Properties predicted by machine learning for known or invented materials.

- BiSO4 [C2], Bi and S on each other's sites, charge: 0: ML-r²SCAN formation energy of a close antisite pair 2.61 eV
- Y3Sn4 [Cmcm], Sn and Y on each other's sites, charge: 0: ML-r²SCAN formation energy of a close antisite pair 2.51 eV
- hexagonal intermetallic DyAgPb [P6$_{3}$mc], Ag_Pb + Pb_Ag antisite pair, charge: 0: ML-r²SCAN formation energy of a close antisite pair 1.62 eV
- monoclinic La$_{3}$TbHg$_{6}$Bi$_{4}$Se$_{2}$ [C2/m], Bi_La + La_Bi antisite pair, charge: 0: ML-r²SCAN formation energy of a close antisite pair 2.00 eV
- cubic intermetallic MgPd$_{4}$Ga [F$\bar{4}$3m], Mg_Ga + Ga_Mg antisite pair, charge: 0: ML-r²SCAN formation energy of a close antisite pair 0.03 eV
- cubic intermetallic MgZn$_{4}$Sn [F$\bar{4}$3m], Mg_Zn + Zn_Mg antisite pair, charge: 0: ML-r²SCAN formation energy of a close antisite pair 0.05 eV
- trigonal copper fluoride Cu$_{2}$F [P$\bar{3}$m1], Cu_F + F_Cu antisite pair, charge: 0: ML-r²SCAN formation energy of a close antisite pair 1.43 eV
- hexagonal intermetallic Nd$_{5}$Pt$_{3}$ [P6$_{3}$/mcm], Pt_Nd + Nd_Pt antisite pair, charge: 0: ML-r²SCAN formation energy of a close antisite pair 2.77 eV
- Ba3SnO [Pm-3m], Ba and Sn on each other's sites, charge: 0: ML-r2SCAN+rVV10 formation energy of a close antisite pair 6.13 eV
- orthorhombic strontium gadolinium oxide Sr$_{2}$GdO$_{4}$ [Pbam], Gd_Sr + Sr_Gd antisite pair, charge: 0: ML-r²SCAN formation energy of a close antisite pair 0.72 eV
- orthorhombic intermetallic V$_{3}$Sc [Cmcm], Sc–V antisite pair, charge: 0: ML-r²SCAN formation energy of a close antisite pair 0.76 eV
- SrPt2 [Fd-3m], Sr and Pt on each other's sites, charge: 0: ML-r²SCAN formation energy of a close antisite pair 4.19 eV
- orthorhombic intermetallic MnPd$_{6}$ [Cmcm], Pd_Mn + Mn_Pd antisite pair, charge: 0: ML-r²SCAN formation energy of a close antisite pair 0.18 eV
- hexagonal Zr$_{2}$NTe [P6$_{3}$/mmc], Te_Zr + Zr_Te antisite pair, charge: 0: ML-r²SCAN formation energy of a close antisite pair 6.34 eV
- rhombohedral lithium platinum arsenide Li$_{3}$Pt$_{3}$As$_{2}$ [R3], Li_Pt + Pt_Li antisite pair, charge: 0: ML-r²SCAN formation energy of a close antisite pair 0.76 eV
- trigonal intermetallic Sr$_{21}$Al$_{40}$ [P31m], Al_Sr + Sr_Al antisite pair, charge: 0: ML-r²SCAN formation energy of a close antisite pair 1.55 eV
- orthorhombic PbSe (lead monoselenide) [Pnma], Pb_Se + Se_Pb antisite pair, charge: 0: ML-r2SCAN+rVV10 formation energy of a close antisite pair 3.56 eV
- tetragonal intermetallic Pt$_{5}$InGa [P4/mmm], In_Pt + Pt_In antisite pair, charge: 0: ML-r²SCAN formation energy of a close antisite pair 1.35 eV
- tetragonal silver bismuth molybdenum sulfide AgBiMo$_{4}$S$_{14}$ [I4], Ag_Bi + Bi_Ag antisite pair, charge: 0: ML-r²SCAN formation energy of a close antisite pair 0.36 eV
- tetragonal copper ruthenium phosphide CuRuP [P4/nmm], Cu_Ru + Ru_Cu antisite pair, charge: 0: ML-r²SCAN formation energy of a close antisite pair 1.54 eV
- rhombohedral Ra$_{3}$Sr$_{2}$Cu$_{3}$Ag$_{2}$Rh$_{3}$Au$_{2}$ [R$\bar{3}$m], Ra_Rh + Rh_Ra antisite pair, charge: 0: ML-r²SCAN formation energy of a close antisite pair 3.33 eV
- trigonal lanthanum aluminum germanide LaAl$_{2}$Ge$_{2}$ [P$\bar{3}$m1], Al_La + La_Al antisite pair, charge: 0: ML-r²SCAN formation energy of a close antisite pair 2.79 eV
- tetragonal intermetallic RhAu [P4$_{2}$/nmc], Rh_Au + Au_Rh antisite pair, charge: 0: ML-r²SCAN formation energy of a close antisite pair 0.41 eV
- MgCo3O4 [Pmn21], Mg and Co on each other's sites, charge: 0: ML-r²SCAN formation energy of a close antisite pair 0.13 eV
- cubic intermetallic V$_{6}$MnAl [Pm$\bar{3}$], Mn–V antisite pair, charge: 0: ML-r²SCAN formation energy of a close antisite pair 0.35 eV
- orthorhombic zirconium niobium silicide Zr$_{3}$Nb$_{4}$Si$_{4}$ [Immm], Nb_Si + Si_Nb antisite pair, charge: 0: ML-r²SCAN formation energy of a close antisite pair 2.89 eV
- hexagonal intermetallic BaPt$_{4}$Au [P$\bar{6}$m2], Au_Pt + Pt_Au antisite pair, charge: 0: ML-r²SCAN formation energy of a close antisite pair 0.22 eV
- tetragonal strontium zinc germanide SrZn$_{2}$Ge$_{2}$ [I4/mmm], Ge_Zn + Zn_Ge antisite pair, charge: 0: ML-r²SCAN formation energy of a close antisite pair 0.71 eV
- rhombohedral Sr$_{4}$GeO$_{6}$ [R$\bar{3}$c], Ge_Sr + Sr_Ge antisite pair, charge: 0: ML-r²SCAN formation energy of a close antisite pair 4.18 eV
- tetragonal tantalum chromium carbide Ta$_{4}$CrC$_{4}$ [I4/m], Cr_Ta + Ta_Cr antisite pair, charge: 0: ML-r²SCAN formation energy of a close antisite pair 1.39 eV
- orthorhombic Li$_{2}$YSbS$_{4}$ [Imma], Li_Y + Y_Li antisite pair, charge: 0: ML-r2SCAN+rVV10 formation energy of a close antisite pair 0.37 eV
- Mn6Ga16Ge7 [Fm-3m], Mn and Ga on each other's sites, charge: 0: ML-r²SCAN formation energy of a close antisite pair 0.68 eV